Machine-learning estimates, not calculations

Q: What does ML-estimated r2SCAN+rVV10 give for Pnma ZrPtGe(001) on Fm-3m Co(111)?
A: The ideal work of separation (W_sep) is 3.48 J/m^2.